A fitted model's guesses for possibly hypothetical materials:

Ag13O7 (space group P-1) was studied in ML-r²SCAN+U, where its volume equals 15 Å³ per atom.
Within ML-r²SCAN, Ra2AuP (space group Fm-3m) (T = 300 K) is found to have a median free path (heat carriers) of 8 nm.
the IrSi(011) (Pnma)/SiTe2(0001) (P-3m1) interface was studied in ML-r²SCAN+rVV10, where its contact potential equals 0.0 eV.
Tc2TiO6 (space group Immm) was studied in ML-r²SCAN+U shifted to the HSE06 gap, where its onset of direct absorption at 10 per μm equals 2.5 eV.
Ga15.4In11.7Zn8.8Al5.8O58.2 glass was studied in ML-r²SCAN+rVV10 (remark: a learned potential made the glass), where its mean bond length equals 1.98 Å.
Within ML-r²SCAN, barium metasilicate(20-25) (space group R-3m) is found to have a tensile surface stress averaged over directions of 0.7 N/m.
Within ML-r²SCAN, Cs2NaB3Te3S3 (space group Pmmm) is found to have a Debye temperature of 145 K.
Within ML-r²SCAN, Sc2Zr6Sn3Ag (space group P4/mmm) is found to have a colour CIELAB (L*) of 75.
Within ML-r²SCAN with HSE06's shift, amorphous Si71Co19Al5Ti5 oxide (remark: a learned potential made the glass; this method failed a lab check) is found to have a refractive index at 633 nm of 1.59.
NdNi4Hg (space group F-43m) was studied in ML-r²SCAN, where its interband ε2 (0.75 eV) equals 58.
Y2ZnB (space group P63/mmc) was studied in ML-r²SCAN, where its volume equals 22 Å³ per atom.
MgAg5Ca (space group P4/mmm) was studied in ML-r²SCAN, where its sunlight absorbed by an opaque piece equals 17 %.
Within ML-r²SCAN+rVV10 shifted to the HSE06 gap, C16H16MnN4O8 (space group P-1) is found to have an onset of direct absorption at 10 per μm of 4.6 eV.
Ti2GeRh3 (space group R-3m) was studied in ML-r²SCAN, where its states at the Fermi level equals 0.69 per eV per atom.
ZnMnWTe6 (space group P42nm) was studied in ML-r²SCAN+U, where its Poisson ratio equals 0.27.
Within ML-r²SCAN, K2Tl4Hg3F12 (space group P4) is found to have a vibrational free energy (298 K) of -44 meV/atom.
Within ML-r²SCAN, In7Fe16SnW42O6 (space group Immm) is found to have a rms Fermi velocity of 2.8 ×10⁵ m/s.
UNiB4 (space group I4/mmm) was studied in ML-r²SCAN, where its reflectance (450 nm) equals 46 %.
Na3LiTi2O6 (space group C2/m) was studied in ML-r²SCAN with spin–orbit coupling, where its r2SCAN gap with the coupling equals 3.7 eV.
ScNiIn (space group P-62m) was studied in ML-r²SCAN, where its absorption of a small sphere in water (700 to 1350 nm) equals 5.3 μm²/μm³.
the Ti5Si3(0001) (P63/mcm)/Ti2GaN(0001) (P63/mmc) interface was studied in ML-r²SCAN+rVV10, where its contact potential equals -1.3 eV.
Within ML-r²SCAN, NiRu2Al3 (space group Fm-3m) is found to have a states at Fermi level of 0.29 per eV per atom.
LiZnAl3N4 (space group I41/a) was studied in ML-r²SCAN, where its longitudinal sound speed equals 9.0 km/s.
Within ML-r²SCAN, Rb2YReN4 (space group I-4) is found to have an electron mass (in the ab plane) of 0.8 m_e.